At the ML-r²SCAN level, W<sub>3</sub>Rh<sub>2</sub>Cu<sub>10</sub>Mg<sub>10</sub> in Fm-3m shows a CIELAB lightness L* of 84.0.
According to ML-r²SCAN, Au9Zn4 in I4/m has a CIELAB lightness L* of 88.8.
At the ML-r²SCAN level, InAu<sub>4</sub>Pd<sub>3</sub> in P4/mmm shows a CIELAB lightness L* of 81.0.
According to ML-r²SCAN, CoMnV<sub>6</sub> in P4/mmm has a CIELAB lightness L* of 82.1.
At the ML-r²SCAN level, Ga<sub>2</sub>CoLa in Cmmm shows a CIELAB lightness L* of 75.3.
At the ML-r²SCAN level, SnPd<sub>3</sub>O<sub>6</sub> in Cmmm shows a CIELAB lightness L* of 67.4.
At the ML-r²SCAN level, CuRh<sub>5</sub>Ti<sub>4</sub> in Pmmm shows a CIELAB lightness L* of 76.8.
At the ML-r2SCAN+rVV10 level, LaY2S3 in Immm shows a CIELAB lightness L* of 80.2.
According to ML-r²SCAN, Pd<sub>3</sub>Cu<sub>2</sub>Zn<sub>4</sub>La<sub>3</sub>Li<sub>12</sub> in R-3m has a CIELAB lightness L* of 84.4.
According to ML-r²SCAN, CaAuPd2Si in I4mm has a CIELAB lightness L* of 79.9.
According to ML-r²SCAN, CuNiHf<sub>2</sub> in Cmcm has a CIELAB lightness L* of 78.2.
According to ML-r²SCAN, Ir<sub>2</sub>GaAl<sub>8</sub>La<sub>3</sub>Sr in Pm has a CIELAB lightness L* of 78.0.
At the ML-r²SCAN level, BiMg2NiZn in P4/mmm shows a CIELAB lightness L* of 79.9.
At the ML-r²SCAN level, AlTi<sub>4</sub>C<sub>2</sub> in Cmcm shows a CIELAB lightness L* of 73.8.
According to ML-r²SCAN, SnBi<sub>3</sub>Rh<sub>3</sub> in R-3m has a CIELAB lightness L* of 78.9.
At the ML-r²SCAN level, Nb<sub>2</sub>ZrSiB<sub>8</sub> in P6/mmm shows a CIELAB lightness L* of 81.2.